Machine-learning estimates for real and hypothetical materials (not calculations)

a film of Sr2NI(0001) [R-3m] on MgBr2(0001) [P-3m1] was studied in ML-r2SCAN+rVV10, where its shortest distance across equals 3.9 Å. a film of FeRh(110) [Pm-3m] on Mg4Ta2O9(0001) [P-3c1], coincidence cell 2 was studied in ML-r2SCAN+rVV10, where its shortest distance across equals 2.3 Å. a film of CuMnAs(001) [P4/nmm] on Pd(110) [Fm-3m] was studied in ML-r2SCAN+rVV10, where its shortest distance across equals 2.5 Å. Within ML-r2SCAN+rVV10, I41/a SrMoO4(001) on P-3m1 CaMg2Bi2(0001) is found to have a shortest distance across of 2.0 Å. Within ML-r2SCAN+rVV10, a film of Pt(100) [Fm-3m] on Ca3WO6(001) [P2_1/c] is found to have a shortest distance across of 2.0 Å. Within ML-r2SCAN+rVV10, a film of Y2Ti2O7(110) [Fd-3m] on ZnSe(110) [F-43m] is found to have a shortest distance across of 2.0 Å. a film of LaMg2(110) [Fd-3m] on SnSe(100) [Pnma] was studied in ML-r2SCAN+rVV10, where its shortest distance across equals 2.6 Å. Within ML-r2SCAN+rVV10, a film of MgCl2(0001) [P-3m1] on GeC2N4(111) [Pn-3m] is found to have a shortest distance across of 2.6 Å. I4/mmm Hf3Te2(001) on P-6m2 WN(0001) was studied in ML-r2SCAN+rVV10, where its shortest distance across equals 2.6 Å. a film of LiRhO2(10-14) [R-3m] on C(111) [Fd-3m] was studied in ML-r2SCAN+rVV10, where its shortest distance across equals 1.5 Å. Within ML-r2SCAN+rVV10, a film of TiAlN2(001) [P4/mmm] [rock salt (100)] on OsO2(110) [P4_2/mnm] is found to have a shortest distance across of 1.8 Å. Within ML-r2SCAN+rVV10, a film of CoAsS(010) [Pca2_1] on AgYTe2(001) [P-42_1m] is found to have a shortest distance across of 2.6 Å. Within ML-r2SCAN+rVV10, a film of AgAlTe2(103) [I-42d] on CdP2(010) [Pna2_1] is found to have a shortest distance across of 2.3 Å. a film of KLaO2(0001) [R-3m] on LiBr(100) [Fm-3m], coincidence cell 2 was studied in ML-r2SCAN+rVV10, where its shortest distance across equals 3.5 Å. a film of SrTiN2(001) [P4/nmm] on YCuO2(11-22) [P6_3/mmc] was studied in ML-r2SCAN+rVV10, where its shortest distance across equals 2.2 Å. Within ML-r2SCAN+rVV10, F-43m ZnS(100) on Fm-3m LaP(100) is found to have a shortest distance across of 2.3 Å. a film of ScSi(010) [Cmcm] on Cu2GeS3(010) [Cc] was studied in ML-r2SCAN+rVV10, where its shortest distance across equals 2.4 Å. a film of Ti2GaC(0001) [P6_3/mmc] on HfTe2(0001) [P-3m1] was studied in ML-r2SCAN+rVV10, where its shortest distance across equals 2.7 Å. a film of TiP2S6(100) [Fdd2] on BiVO4(010) [C2/c] was studied in ML-r2SCAN+rVV10, where its shortest distance across equals 2.0 Å. a film of ZnS(110) [F-43m] on SrWO4(001) [I4_1/a] was studied in ML-r2SCAN+rVV10, where its shortest distance across equals 2.1 Å. P63mc MoN(10-10) on I41/amd MoB(001) was studied in ML-r2SCAN+rVV10, where its shortest distance across equals 1.8 Å. a film of KNdS2(10-14) [R-3m] on CsPbBr3(010) [Pnma] was studied in ML-r2SCAN+rVV10, where its shortest distance across equals 2.8 Å. Within ML-r2SCAN+rVV10, Fm-3m Mg2Si(110) on I4/mmm Sr3Ti2O7(001) is found to have a shortest distance across of 2.0 Å. Within ML-r2SCAN+rVV10, I41md TaP(001) on I23 Bi12SiO20(110) is found to have a shortest distance across of 1.9 Å.